Compound & Space group & System & Theory & Surface energy σ [J/m^2] \\
\hline
ferrous oxide (31$\bar{1}$) & C2/c, no. 15 & - & ML-r2SCAN & 0.74 \\
HfZrAl6Pd2Pt2 & P4/mmm & (001) surface & ML-r2SCAN & 1.74 \\